Regarding BeAl1.99Cr0.01O4, its ML-estimated heat conductivity is 39.2 W/(m K).
By comparison, the ML-estimated fundamental band gap of triclinic Sc0.2Y0.8PS4 (space group P-1, no. 2) is 2.87 electron volts.
"Ag1.48Na0.52WO4","ML-estimated band gap","3.88 electronvolts"
Hi all, just a reminder that the ML-estimated energy gap of SrGeAs2Se8 is 1.49 eV.
"In1.5Ga0.5HgSe4","ML-estimated band gap energy","1.52 eV"
trigonal SnS1.46Se0.54 (P-3m1, no. 164) (RT): ML-estimated coefficient of thermal conductivity = 2.8 W/(m K)
CsK2Bi; ML-estimated ionisation energy; 2.01 eV
RT ML-estimated band gap of Mg0.94Zn0.06Se: 4.65 electron-volts